# Surrogate-model predictions for known or invented materials

Compound	Symmetry	Method	Wavelength (dip in reflectance) [nm]
Rh2NiSi	I-4m2	ML-r2SCAN meta-GGA	617